Values estimated by a neural network:

Task: estimate the ML-r²SCAN result for Pt₅Pd₂Ir₅Zn₁₂ (Fmmm).
Answer: predicted E_g 0.0 eV

Q: What does ML-r²SCAN give for a-Fe₀.₅₁Ti₀.₂₅B₀.₂₄ (remark: a learned potential made the glass)?
A: The ΔE_f is -0.1 eV atom⁻¹.

Task: estimate the ML-r2SCAN+U result for Fe₂LiSr₃B₂O₉ (P1̄).
Answer: electron effective mass m* 8 m0

Task: estimate the ML-r2SCAN+U result for the TiCu₂O₄ (103) surface (I4₁/a).
Answer: surface energy per unit area 1.4 J/m2